Q: What does ML-HSE06 give for RaSc2(SeO3)4 [P-1, triclinic]?
A: The optical anisotropy Δn is 0.11.

Task: estimate the ML-HSE06 result for CaTe2O6F2 [P-3, trigonal].
Answer: optical anisotropy Δn 0.18

Task: estimate the ML-HSE06 result for SrCl2 [Pnnm, orthorhombic].
Answer: optical anisotropy Δn 0.03

Task: estimate the ML-HSE06 result for BaCo3(SbO4)3 [Imma].
Answer: optical anisotropy Δn 0.11